Machine-learning estimates, not calculations

Crystal; Method; Remark; Result
ZrMo2O8 (001)/SrF2 (110) junction; ML-predicted r2SCAN+rVV10; -; separation work 0.81 J/m2
P63/mmc Pt2B(0001) on Fm-3m NdN(100); ML-predicted r2SCAN+rVV10; this method failed a lab check: work of separation; separation work 2.31 J/m2
Fm-3m Au(100) on Cmce LaOS(110); ML-predicted r2SCAN+rVV10; this method failed a lab check: work of separation; separation work 0.95 J/m2
Pnma GeSe(100) on P42/mnm MgSb2O6(100); ML-predicted r2SCAN+rVV10; -; separation work 0.41 J/m2
MgI2 (01-11)/CaZn2As2 (10-11) junction; ML-predicted r2SCAN+rVV10; -; separation work 0.55 J/m2
ZrGe (010)/Nb2AlC (0001) junction; ML-predicted r2SCAN+rVV10; -; separation work 3.76 J/m2
Ba2ZrO4 (110)/K2Pt (110) junction; ML-predicted r2SCAN+rVV10; -; separation work 0.73 J/m2
Fm-3m NbC(100) on F-43m GaAs(110); ML-predicted r2SCAN+rVV10; this method failed a lab check: work of separation; separation work 0.69 J/m2
P6/mmm FeSn(0001) on Fm-3m Cu(100); ML-predicted r2SCAN+rVV10; -; separation work 3.13 J/m2
Ti5Te4 (110)/Dy (10-10) junction; ML-predicted r2SCAN+rVV10; -; separation work 1.65 J/m2
Al (111)/Ca3SnO (100) junction; ML-predicted r2SCAN+rVV10; this method failed a lab check: work of separation; separation work 1.04 J/m2
ScGe (001)/trigonal GeO2 (10-10) junction; ML-predicted r2SCAN+rVV10; this method failed a lab check: work of separation; separation work 2.79 J/m2
Cmcm HfGe2(010) on Fm-3m CaS(100); ML-predicted r2SCAN+rVV10; this method failed a lab check: work of separation; separation work 0.58 J/m2
Ni2Si (001)/Cs2PbCl6 (100) junction; ML-predicted r2SCAN+rVV10; this method failed a lab check: work of separation; separation work 0.43 J/m2
LaMg2 (100)/HoHg (111) junction; ML-predicted r2SCAN+rVV10; -; separation work 2.14 J/m2
Cu (111) bonded to Hf-terminated SrHfO3 (101) (orthorhombic perovskite structure); ML-predicted r2SCAN+rVV10; this method failed a lab check: a work of adhesion's change between two substrates; ideal work of separation (W_sep) 1.26 J/m2
Mo3Si (111)/cubic ZrO2 (111) junction; ML-predicted r2SCAN+rVV10; this method failed a lab check: work of separation; separation work 2.04 J/m2
Pm-3m LiTl(110) on Pm-3m TmAu(111); ML-predicted r2SCAN+rVV10; -; separation work 1.6 J/m2
Al(001) on Zr-ended SrZrO3(101) (orthorhombic perovskite structure); ML-predicted r2SCAN+rVV10; this method failed a lab check: a work of adhesion's change between two substrates; ideal work of separation (W_sep) 1.43 J/m2
Na (110) bonded to Ti-terminated Ti3SiC2 (0001) (312 MAX structure); ML-predicted r2SCAN+rVV10; this method has passed no lab check, and failed one on pairs that react; ideal work of separation (W_sep) 1.29 J/m2
Fm-3m PbTe(111) on P42/mnm NiF2(100); ML-predicted r2SCAN+rVV10; -; separation work 0.38 J/m2
LaPt2 (111)/Ta2C (01-11) junction; ML-predicted r2SCAN+rVV10; -; separation work 2.98 J/m2
MgAg (111)/YB4 (100) junction; ML-predicted r2SCAN+rVV10; -; separation work 2.24 J/m2
P213 PtAl(110) on P4/nmm LaSF(001); ML-predicted r2SCAN+rVV10; this method failed a lab check: work of separation; separation work 1.29 J/m2